These calculated values have been blurred a little, so none is exact

1. wurtzite AlN (space group P63mc), Li_Al substitution next to a titanium atom occupying an aluminum site: approximate HSE06 binding energy (positive if they attract) (Li_Al(-1) + Ti_Al(+1) → Li_Al–Ti_Al(0)) 0.36 eV